# A fitted model's guesses for possibly hypothetical materials (not simulated directly)

With ML-r²SCAN+rVV10 with HSE06 band edges, we obtain for Cc BiScO3(010) on P42/mnm MgH2(101) a valence offset (film less substrate) of -0.44 eV.